Machine-learning estimates, not calculations

| Formula | Method | Remark | Interfacial work of separation [J m⁻²] |
|---|---|---|---|
| Pnma TiSi(110) on I4/mmm MoSi2(101) | ML-r2SCAN+rVV10 | - | 2.99 |
| Cmcm NiB(111) on P4/nmm AgLaOS(102) | ML-r2SCAN+rVV10 | this method failed a lab check: work of separation | 1.44 |
| cubic lanthanum tristannide (100) covered by fcc copper(111) | ML-r2SCAN+rVV10 | - | 2.18 |
| cubic gallium antimonide (110) covered by rhombohedral LaCuO₃(11-20) | ML-r2SCAN+rVV10 | this method failed a lab check: work of separation | 1.58 |
| fcc platinum(100) covered by L21 Co₂FeAl(111) | ML-r2SCAN+rVV10 | - | 4.89 |
| cubic TiIr₃(100) covered by tetragonal Zr₃Te(110) | ML-r2SCAN+rVV10 | - | 5.79 |
| cubic gallium arsenide (111)A covered by rhombohedral RbDyS₂(0001) | ML-r2SCAN+rVV10 | - | 0.3 |
| hexagonal Ti₂GaC(10-10) covered by orthorhombic Pt₂Ge₃(100) | ML-r2SCAN+rVV10 | - | 2.4 |